## Si/ZnMgS (Zn fraction 0.125) heterojunction, strained to GaAs (110)
ML-HSE06+SOC results
remark: this method failed a lab check
VBM of Si relative to Zn₀.₁₂₅Mg₀.₈₇₅S: 2.3 eV

## DyPdNpSe₃ [P2₁/m]
ML-r2SCAN meta-GGA results
remark: 4f levels left out
estimated bandgap energy: 0.0 eV

## (101̄3) BaIr surface [P6₃/mmc]
ML-r2SCAN+rVV10 results
E_vac − E_F: 2.4 eV

## 1L-HfSe₂ in contact with CoSi₂(111)
ML-r2SCAN+rVV10 with HSE06 band edges results
remark: this method failed a lab check
n-type Schottky barrier: 0.3 eV

## CsKGd₂Te₄ [P6̄m2]
ML-r2SCAN+rVV10 results
CBM effective mass: 0.6 m_0

## (100) ZrPtZn surface [Pnma]
ML-r2SCAN meta-GGA results
surface energy γ: 1.7 J/m^2

## Pd(001)/Y₂Si₂O₇(110) interface
ML-r2SCAN+rVV10 with HSE06 band edges results
n-type Schottky barrier: 3.1 eV

## rhombohedral RbHoO₂(0001) on cubic RbGeI₃(110)
ML-r2SCAN+rVV10 with HSE06 band edges results
remark: 4f levels left out
VBM of RbHoO₂ relative to RbGeI₃: 0.2 eV

## melt-quenched amorphous Ge₁₅As₁₇Te₅₉Se₉
ML-HSE06 hybrid DFT results
remark: a learned potential made the glass
estimated electronic gap not counting tail states: 1.4 eV

## Zr₅Fe₄Si₆W₁₀ [P4/mmm]
ML-r2SCAN meta-GGA results
bulk modulus K: 212 GPa

## (010) BaAgSb₄ surface [Cmcm]
ML-r2SCAN meta-GGA results
surface energy γ: 0.3 J/m^2

## cubic ZnSe(111)A on monoclinic MgGeO₃(111̄)
ML-r2SCAN+rVV10 with HSE06 band edges results
VBM of ZnSe relative to MgGeO₃: 2.6 eV